Estimates, from a fitted model

Columns: ML-estimated C_11 [gigapascals]; ML-estimated Debye temperature θ_D [K]
Rh0.9Pd0.1: 400 440
CeGe12Ru4: 220 360
TeMnV (Im-3m): 120 260
CaTa2As2O11: 160 390
GdS3: 100 260
Gd2Mg2SiP2S12: 78 290
TiIn2: 140 280
YMnSbO: 130 270